Surrogate-model predictions

{"compound": "orthorhombic Li2PdO2 (011)/orthorhombic lanthanum indate (110)", "method": "estimated r²SCAN+rVV10", "work of separation (WoS) [J m⁻²]": 0.97}
{"compound": "Pm-3m YAg(111) on I41/amd Mo2N(001)", "method": "estimated r²SCAN+rVV10", "work of separation (WoS) [J m⁻²]": 2.79}
{"compound": "tungsten (110)/Sr-terminated orthorhombic perovskite-structured strontium hafnate (101) interface", "method": "estimated r²SCAN+rVV10", "remark": "this method failed a lab check: a work of adhesion's change between two substrates", "interfacial cleavage energy [J m⁻²]": 1.18}
{"compound": "monoclinic Pt5Se4 (001)/cubic copper tantalum selenide (110)", "method": "estimated r²SCAN+rVV10", "remark": "this method failed a lab check: work of separation", "work of separation (WoS) [J m⁻²]": 0.72}